{"formula": "H-terminated diamond(100) covered by Nb3Au2", "xc": "ML-r2SCAN with HSE06 band edges", "remark": "this method failed a lab check", "Schottky barrier height for electrons [eV]": 4.91}
{"formula": "BeTe(110) covered by TiCu", "xc": "ML-r2SCAN with HSE06 band edges", "remark": "this method failed a lab check", "Schottky barrier height for electrons [eV]": 1.36}
{"formula": "BAs(001) covered by Zr2Co", "xc": "ML-r2SCAN with HSE06 band edges", "remark": "this method failed a lab check", "Schottky barrier height for electrons [eV]": 1.03}
{"formula": "InAlP2(001) covered by CaSn3", "xc": "ML-r2SCAN with HSE06 band edges", "remark": "this method failed a lab check", "Schottky barrier height for electrons [eV]": 0.94}
{"formula": "Ca5Si3 on CdS(000-1)", "xc": "ML-r2SCAN with HSE06 band edges", "remark": "this method failed a lab check", "Schottky barrier height for electrons [eV]": 0.00}
{"formula": "AlAs(001) covered by VNi2", "xc": "ML-r2SCAN with HSE06 band edges", "remark": "this method failed a lab check", "Schottky barrier height for electrons [eV]": 0.95}
{"formula": "CdTe(001) covered by ZrVSi", "xc": "ML-r2SCAN with HSE06 band edges", "remark": "this method failed a lab check", "Schottky barrier height for electrons [eV]": 0.43}
{"formula": "SiGe(110) covered by V2H", "xc": "ML-r2SCAN with HSE06 band edges", "remark": "this method failed a lab check", "Schottky barrier height for electrons [eV]": 0.62}
{"formula": "Si(110) covered by LaCu2, with segregated Zn", "xc": "ML-r2SCAN with HSE06 band edges", "remark": "this method failed a lab check", "Schottky barrier height for electrons [eV]": 0.47}
{"formula": "H-terminated diamond(111) covered by ScIn3", "xc": "ML-r2SCAN with HSE06 band edges", "remark": "this method failed a lab check", "Schottky barrier height for electrons [eV]": 4.72}
{"formula": "CdSe(0001) covered by Au3Cu", "xc": "ML-r2SCAN with HSE06 band edges", "remark": "this method failed a lab check", "Schottky barrier height for electrons [eV]": 0.16}
{"formula": "AlGaSb2(110) covered by WC", "xc": "ML-r2SCAN with HSE06 band edges", "remark": "this method failed a lab check", "Schottky barrier height for electrons [eV]": 0.28}
{"formula": "GaN(10-10) covered by Sc3Si5", "xc": "ML-r2SCAN with HSE06 band edges", "remark": "this method failed a lab check", "Schottky barrier height for electrons [eV]": 0.64}
{"formula": "PtAl2 on 6H-SiC(000-1)", "xc": "ML-r2SCAN with HSE06 band edges", "remark": "this method failed a lab check", "Schottky barrier height for electrons [eV]": 1.24}
{"formula": "3C-SiC(100) covered by ZrAs", "xc": "ML-r2SCAN with HSE06 band edges", "remark": "this method failed a lab check", "Schottky barrier height for electrons [eV]": 0.43}
{"formula": "AlGaN2(000-1) covered by Li", "xc": "ML-r2SCAN with HSE06 band edges", "remark": "this method failed a lab check", "Schottky barrier height for electrons [eV]": 1.80}